Estimated by a model fitted to DFT

{"compound": "bixbyite In2O3", "system": "In vacancy and the Ni_i defect on neighbouring sites", "method": "ML-estimated HSE06", "equilibrium binding energy at the conduction band's bottom [eV]": 3.76}
{"compound": "Si2N2O", "space_group": "Cmc21", "system": "nearest-neighbour configuration of Se substituting for O and the Na-on-Si substitution", "method": "ML-estimated HSE06", "binding energy (positive if they attract) (Na_Si(+1) + Se_O(+1) → Na_Si–Se_O(+2)) [eV]": 4.45}
{"compound": "wurtzite AlN", "space_group": "P63mc", "system": "As on N's site next to Mg on Al's site", "method": "surrogate HSE06", "binding energy, neutral complex from neutral partners [eV]": 1.48}
{"compound": "beta-Ga2O3", "space_group": "C2/m", "system": "1NN complex of substitutional P on the O site with F substituting for O", "method": "estimated HSE06", "binding energy for F_O(+1) + P_O(+3) → F_O–P_O(+4) [eV]": -0.7}
{"compound": "ZrSiO4", "space_group": "I41/amd", "system": "P on the Zr sublattice adjacent to Ba on the Zr sublattice", "method": "ML-predicted HSE06", "binding energy for Ba_Zr(0) + P_Zr(+1) → Ba_Zr–P_Zr(+1) [eV]": 1.21}
{"compound": "monoclinic HfO2", "system": "single W atom replacing Hf in the first coordination shell of an extra Hf atom between lattice sites", "method": "estimated HSE06", "Fermi-level-dependent binding energy at mid-gap [eV]": 0.04}
{"compound": "wurtzite ZnO", "system": "Nb occupying one Zn site and substitutional S on the O site on neighbouring sites", "method": "surrogate HSE06", "equilibrium binding energy at the conduction band's bottom [eV]": 0.01}
{"compound": "4H-SiC", "system": "O_i defect with one Zn atom in place of a host C atom as its nearest neighbour", "method": "estimated HSE06", "binding energy (positive if they attract) (Zn_C(-1) + O_i(0) → Zn_C–O_i(-1)) [eV]": 1.1}
{"compound": "zinc-blende GaP", "space_group": "F-43m", "system": "In_Ga-Ti_Ga complex", "method": "estimated HSE06", "binding energy (attraction positive) for In_Ga(0) + Ti_Ga(+1) → In_Ga–Ti_Ga(+1) [eV]": 0.07}
{"compound": "zinc-blende SiGe", "space_group": "F-43m", "system": "Au_Ge-Na_i pair, an ordered alloy", "method": "ML-predicted HSE06", "pair binding energy at total charge +1 [eV]": 0.31}
{"compound": "wurtzite GaN", "system": "nearest-neighbor pair of an extra, interstitial Cr atom and a C_Ga substitution", "method": "ML-predicted HSE06", "binding energy in the neutral charge state [eV]": 2.43}
{"compound": "β-Si3N4", "system": "first-neighbour pair formed by the Li-on-Si substitution and substitutional Ge on the Si site", "method": "estimated HSE06", "energy released by the reaction Ge_Si(0) + Li_Si(0) → Ge_Si–Li_Si(0) [eV]": 0.15}
{"compound": "theta-Al2O3", "system": "C_i-Cl_i complex", "method": "estimated HSE06", "energy gain upon C_i(0) + Cl_i(-1) → C_i–Cl_i(-1) [eV]": 1.14}
{"compound": "monoclinic ZrO2", "system": "Fe_Zr-O_i complex", "method": "surrogate HSE06", "binding energy at E_F = mid-gap [eV]": 0.02}
{"compound": "diamond cubic Si", "system": "nearest-neighbour pair of one Cr atom in an interstitial position and substitutional Ag on the Si site", "method": "estimated HSE06", "binding energy (positive if they attract) (Ag_Si(-2) + Cr_i(+1) → Ag_Si–Cr_i(-1)) [eV]": 1.64}
{"compound": "HfZrO4", "space_group": "Pc", "system": "C_Zr-H_i complex, an ordered alloy", "method": "ML-HSE06", "binding energy for E_F pinned at the conduction band's bottom [eV]": 1.33}
{"compound": "rhombohedral LaAlO3", "system": "nearest-neighbor pair of a manganese atom occupying a lanthanum site and hafnium at an aluminum site", "method": "ML-estimated HSE06", "binding energy (positive if they attract) (Hf_Al(+1) + Mn_La(-2) → Hf_Al–Mn_La(-1)) [eV]": 0.73}
{"compound": "bulk 2H-MoS2", "system": "substitutional lithium on the molybdenum sublattice paired with a P_Mo substitution", "method": "ML-estimated HSE06", "reaction energy gain for Li_Mo(0) + P_Mo(0) → Li_Mo–P_Mo(0) [eV]": 0.99}
{"compound": "zinc-blende GaAs", "system": "nearest-neighbour pair of one F atom in an interstitial position and an extra C atom between lattice sites", "method": "estimated HSE06", "neutral binding energy [eV]": 1.23}
{"compound": "2H-WSe2", "space_group": "P63/mmc", "system": "nearest-neighbour pair of substitutional Ta on the W site and one Si atom in place of a host W atom", "method": "ML-predicted HSE06", "equilibrium binding energy at mid-gap [eV]": -0.27}
{"compound": "α-quartz SiO2", "space_group": "P3221", "system": "Sn on Si's site next to Sn on Si's site", "method": "ML-estimated HSE06", "E_B (neutral) [eV]": -0.15}
{"compound": "zinc-blende ZnS", "space_group": "F-43m", "system": "interstitial Cl paired with Ga at a site normally held by S at nearest-neighbour distance", "method": "ML-HSE06", "fixed-charge binding energy for Ga_S(0) + Cl_i(-1) → Ga_S–Cl_i(-1) [eV]": 0.63}
{"compound": "rutile SnO2", "system": "nearest-neighbor pair of a Mg_Sn substitution and an In atom occupying a Sn site", "method": "surrogate HSE06", "equilibrium binding energy at the conduction band's bottom [eV]": -0.79}
{"compound": "diamond", "system": "chlorine atom at an interstitial site beside a carbon interstitial", "method": "estimated HSE06", "reaction energy gain for C_i(0) + Cl_i(0) → C_i–Cl_i(0) [eV]": 4.43}
{"compound": "litharge-type SnO", "system": "nearest-neighbour pair of interstitial O and interstitial Be", "method": "ML-predicted HSE06", "binding energy of the complex formed via Be_i(+2) + O_i(-2) → Be_i–O_i(0) [eV]": 1.72}
{"compound": "fluorite CeO2", "system": "nearest-neighbour configuration of the Li_i defect and the Zr_Ce substitutional defect", "method": "ML-HSE06", "neutral binding energy [eV]": 0.37}
{"compound": "hexagonal La2O3", "system": "Si_La-Te_O complex", "method": "ML-HSE06", "Fermi-level-dependent binding energy at the conduction band's bottom [eV]": 1.15}
{"compound": "bixbyite Sc2O3", "system": "interstitial F next to a single N atom replacing O", "method": "surrogate HSE06", "binding energy of the pair in charge state +2 [eV]": 2.23}
{"compound": "germanium", "system": "1NN complex of the O_Ge substitutional defect with one C atom in place of a host Ge atom", "method": "surrogate HSE06", "binding energy of the +1 complex [eV]": 0.79}
{"compound": "zinc-blende InP", "system": "O on P's site next to a vacancy of P", "method": "surrogate HSE06", "binding energy in the neutral charge state [eV]": 1.03}
{"compound": "CuAu-I ordered InGaAs2", "space_group": "P-4m2", "system": "oxygen on the arsenic site paired with rhenium in place of one indium atom, an ordered alloy", "method": "surrogate HSE06", "fixed-charge binding energy for O_As(+1) + Re_In(0) + e⁻ → O_As–Re_In(0) [eV]": 0.43}
{"compound": "rutile TiO2", "system": "single N atom replacing O next to the K_i defect", "method": "ML-HSE06", "neutral-state association energy [eV]": 2.24}